# Predictions of a model fitted to DFT for known or invented materials (not first-principles results)

* monolayer arsenene on Re(10-10): ML-r2SCAN+rVV10 rigid work of separation 3.56 J/m²
* Pt(111) contact to monolayer SnSe2: ML-r2SCAN+rVV10 with HSE06 band edges (remark: this method failed a lab check) Schottky barrier to the conduction band 0.11 eV
* Ni(001) on Na2O(110): ML-r2SCAN+rVV10 (remark: this method failed a lab check) work of separation 1.49 J/m²
* Sc2Cu in I4/mmm, (112) surface: ML-r2SCAN work function Φ 3.25 eV
* Si7H7BrN2Se in P-1: ML-HSE06 estimated energy band gap 3.07 eV
* crystalline Zr3SrN4/a-HfO2 interface, with 7 interfacial O atoms per nm²: ML-r2SCAN (remark: a learned potential made the glass) unrelaxed work of adhesion 3.85 J/m²
* a-MgOsO3/Ge interface: ML-r2SCAN with hybrid band edges (remark: a learned potential made the glass; this method failed a lab check) conduction band offset of MgOsO3 with respect to Ge 1.74 eV
* Al1 Se32 Ta15 in Cmmm: ML-r2SCAN+U shear modulus 26.0 GPa
* cubic ZnS(100)/InGaP2(100) [zincblende (110)] stack: ML-r2SCAN+rVV10 with HSE06 band edges valence band offset of ZnS with respect to InGaP2 -1.04 eV
* non-crystalline Y0.46In0.23S0.2Te0.11: ML-r2SCAN with HSE06's shift (remark: a learned potential made the glass; this method failed a lab check) estimated Tauc band gap 2.00 eV
* C2 Ga5 Mg70 Si3 in P-62m: ML-r2SCAN estimated energy band gap 0.00 eV
* B1 Ga1 N2 in I-42d, carbon replacing nitrogen: ML-r2SCAN with HSE06 band edges (remark: further charges may be stable) charge-state transition level (0/−) referenced to the VBM 1.26 eV
* Ca1 Cl6 Co1 K1 in P1: ML-r2SCAN+U+rVV10 CBM effective mass 28 m_e
* Ba3Ir4Zn2 in C2/m: ML-r2SCAN plasma frequency ωp 2.23 eV
* Ca0.5Ba0.5ZrO3/BaZrO3 interface (substrate: SrSn0.75Ti0.25O3(001)): an ML model of a dielectric-dependent hybrid+SOC (remark: this method failed a lab check) conduction band offset of BaZrO3 with respect to Ba0.5Ca0.5ZrO3 -0.28 eV
* potassium metasilicate (K2SiO3) in Cmc21, (100) facet, from the bulk band edges: ML-r2SCAN IP 3.75 eV
* Ga0.4375In0.5625P/In0.1875Al0.75Ga0.0625P interface (substrate: GaAs(110)): ML-HSE06+SOC (remark: this method failed a lab check) valence band offset of In0.5625Ga0.4375P with respect to In0.1875Al0.75Ga0.0625P 0.37 eV
* Y3CuO5 in P1: ML-HSE06 high-frequency relative permittivity 3.89
* Ca2 O1 S1 in I-42d: ML-r2SCAN isotopically pure average lattice thermal conductivity at room temperature (r2SCAN, BTE) 7.1 W/(m K)
* Br1 Ge1 O3 P1 in P21/c: ML-r2SCAN+rVV10 E_f -1.72 eV/atom
* non-crystalline Zn0.73In0.17Si0.1O1.19: ML-r2SCAN+rVV10 (remark: a learned potential made the glass) gravimetric density 5.48 g/cc
* Nb3Pt on Si(001), with segregated Pd: ML-r2SCAN interface energy per unit area 0.28 J/m²
* non-crystalline Ta0.65La0.2Si0.15O2.23: ML-r2SCAN+rVV10 (remark: a learned potential made the glass) elastic modulus (E) 82 GPa
* Cu1 La1 S2 in Pnma, lanthanum interstitial: ML-r2SCAN with HSE06 band edges (remark: further charges may be stable) charge-state transition level (+/0) referenced to the VBM 2.30 eV